## junction between BiSc0.5Al0.5O3 and SrTi0.25Sn0.75O3, (001) orientation, at the in-plane lattice constant of LSAT
an ML model of a dielectric-dependent hybrid + spin-orbit coupling results
remark: this method failed a lab check
Ec(SrSn0.75Ti0.25O3) - Ec(BiAl0.5Sc0.5O3): 0.88 eV

## junction between LaLuO3 and Pb0.5Sr0.5ZrO3, (001) orientation, at the in-plane lattice constant of Ba0.5Pb0.5Hf0.25Sn0.75O3
an ML model of a dielectric-dependent hybrid + spin-orbit coupling results
remark: this method failed a lab check
Ec(Sr0.5Pb0.5ZrO3) - Ec(LaLuO3): -1.93 eV

## junction between Na0.5K0.5SbO3 and SrTiO3, (001) orientation, at the in-plane lattice constant of LaAl0.5Lu0.5O3
an ML model of a dielectric-dependent hybrid + spin-orbit coupling results
remark: this method failed a lab check
Ec(SrTiO3) - Ec(K0.5Na0.5SbO3): 2.04 eV

## junction between LaSc0.5Al0.5O3 and KNb0.75Ta0.25O3, (001) orientation, at the in-plane lattice constant of GdScO3
an ML model of a dielectric-dependent hybrid + spin-orbit coupling results
remark: this method failed a lab check
Ec(KTa0.25Nb0.75O3) - Ec(LaAl0.5Sc0.5O3): -3.29 eV

## junction between Ba0.5Sr0.5Zr0.25Ge0.75O3 and AgTaO3, (001) orientation, at the in-plane lattice constant of SrTiO3
an ML model of a dielectric-dependent hybrid + spin-orbit coupling results
remark: this method failed a lab check
Ec(AgTaO3) - Ec(Ba0.5Sr0.5Zr0.25Ge0.75O3): -0.52 eV

## junction between Pb0.5Ba0.5ZrO3 and NaSbO3, (001) orientation, at the in-plane lattice constant of NdGaO3
an ML model of a dielectric-dependent hybrid + spin-orbit coupling results
remark: this method failed a lab check
Ec(NaSbO3) - Ec(Ba0.5Pb0.5ZrO3): -1.94 eV

## junction between β-Ga1.75Al0.25O3 and β-Al0.25In0.5Ga1.25O3, (001) orientation, at the in-plane lattice constant of β-Al1.5In0.5O3
an ML model of a dielectric-dependent hybrid + spin-orbit coupling results
remark: this method failed a lab check
Ec(β-Al0.25In0.5Ga1.25O3) - Ec(β-Al0.25Ga1.75O3): -0.37 eV

## junction between PbTiO3 and CaZrO3, (001) orientation, at the in-plane lattice constant of BaZrO3
an ML model of a dielectric-dependent hybrid + spin-orbit coupling results
remark: this method failed a lab check
Ec(CaZrO3) - Ec(PbTiO3): 2.20 eV

## junction between K0.5Na0.5Ta0.75Nb0.25O3 and Ba0.5Ca0.5Sn0.25Ge0.75O3, (001) orientation, at the in-plane lattice constant of CaZrO3
an ML model of a dielectric-dependent hybrid + spin-orbit coupling results
remark: this method failed a lab check
Ec(Ba0.5Ca0.5Sn0.25Ge0.75O3) - Ec(K0.5Na0.5Ta0.75Nb0.25O3): -1.01 eV

## junction between CaSn0.25Hf0.75O3 and Ag0.5K0.5TaO3, (001) orientation, at the in-plane lattice constant of PrScO3
an ML model of a dielectric-dependent hybrid + spin-orbit coupling results
remark: this method failed a lab check
Ec(K0.5Ag0.5TaO3) - Ec(CaHf0.75Sn0.25O3): -2.40 eV

## junction between YLuO3 and SrSnO3, (001) orientation, at the in-plane lattice constant of BaZr0.5Ti0.5O3
an ML model of a dielectric-dependent hybrid + spin-orbit coupling results
remark: this method failed a lab check
Ec(SrSnO3) - Ec(YLuO3): -3.26 eV

## junction between Ag0.5K0.5NbO3 and Ba0.5Ca0.5Sn0.75Ti0.25O3, (001) orientation, at the in-plane lattice constant of KTaO3
an ML model of a dielectric-dependent hybrid + spin-orbit coupling results
remark: this method failed a lab check
Ec(Ba0.5Ca0.5Sn0.75Ti0.25O3) - Ec(K0.5Ag0.5NbO3): 1.61 eV

## Ba0.5Sr0.5Hf0.5Sn0.5O3/LaScO3 on Ba0.5Sr0.5ZrO3(001)
an ML model of a dielectric-dependent hybrid + spin-orbit coupling results
remark: this method failed a lab check
Ec(LaScO3) - Ec(Ba0.5Sr0.5Hf0.5Sn0.5O3): 0.01 eV

## junction between CaSnO3 and K0.5Ag0.5Ta0.25Nb0.75O3, (001) orientation, at the in-plane lattice constant of SrSn0.75Ti0.25O3
an ML model of a dielectric-dependent hybrid + spin-orbit coupling results
remark: this method failed a lab check
Ec(K0.5Ag0.5Ta0.25Nb0.75O3) - Ec(CaSnO3): -0.94 eV

## junction between β-Ga0.5Al1.5O3 and β-AlGa0.75In0.25O3, (−201) orientation, at the in-plane lattice constant of β-Ga2O3
an ML model of a dielectric-dependent hybrid + spin-orbit coupling results
remark: this method failed a lab check
Ec(β-AlIn0.25Ga0.75O3) - Ec(β-Al1.5Ga0.5O3): -0.56 eV

## LaAl0.75Sc0.25O3/KTa0.75Nb0.25O3 on NdScO3(001)
an ML model of a dielectric-dependent hybrid + spin-orbit coupling results
remark: this method failed a lab check
Ec(KTa0.75Nb0.25O3) - Ec(LaAl0.75Sc0.25O3): -2.49 eV